These calculated values have been blurred a little, so none is exact.

For the (4+/2+) defect level above the top of the valence band of a pair made of a Ga-for-Mg substitution and a N-for-O substitution in MgO (remark: Ga_Mg–N_O(+4) may not be converged), approximate DFT-HSE06 yields 0.58 eV.
Approximate DFT-HSE06 metastable (3+/2+) defect level below the bottom of the conduction band for a pair made of an Al-for-Sn substitution and a N-for-O substitution in rutile SnO₂ (P4₂/mnm, tetragonal) (remark: Al_Sn–N_O(+3) has rearranged away from the named sites): about 0.86 eV.
Within the approximate DFT-HSE06 approximation, the metastable (2+/+) defect level below the bottom of the conduction band for a pair made of a N interstitial and a N interstitial in monoclinic HfO₂ (P2₁/c, monoclinic) takes the value about 3.38 eV.
Question: For SrZrO3/BaHf0.25Ti0.75O3 on NdScO3(001) (remark: this method failed a lab check: barrier for electrons), what is the CBO (BaHf₀.₂₅Ti₀.₇₅O₃ − SrZrO₃) in approximate dielectric-dependent hybrid with spin–orbit coupling? Answer: about -1.81 eV.
We consider migration of the Ga_Ti–Va_Ti pair in Ti (P6₃/mmc, hexagonal, hcp), for which the approximate DFT-r2SCAN impurity-vacancy binding energy (positive for attraction) is 0.08 eV.
This section concerns W3Lu on amorphous SiO2 (remark: a learned potential made the glass), whose unrelaxed W_sep in approximate DFT-r2SCAN is about 2.15 J/m^2.
Estimated (-/2-) defect level above the top of the valence band for a pair made of a Sr-for-Hf substitution and a Ta-for-Hf substitution in m-HfO₂ (approximate DFT-r2SCAN): 4.2 eV.
For P-4m2 HgCdTe2(001) [zincblende (100)] on Fm-3m GeTe(100), we find the approximate r2SCAN+rVV10 with HSE06 band edges VBO (HgCdTe₂ − GeTe) to be about -0.9 eV.
Within approximate DFT-r2SCAN, the migration barrier along [0 0 1] for migration of the Ti_Hf–Va_Hf pair in HfO₂ (Pca2₁, orthorhombic, polar orthorhombic, q=-4) comes to about 2.29 eV.
Approximate DFT-HSE06 | a pair made of an Al-for-Ga substitution and a vacant Ga site in beta-Ga₂O₃ (C2/m, monoclinic) (remark: Al_Ga–v_Ga can rearrange into a lower defect; v_Ga can rearrange into a lower defect) | pair binding energy ((Al_Ga–Va_Ga)³⁻ from Al_Ga⁰ + Va_Ga³⁻, positive means attraction) | 0.01 eV
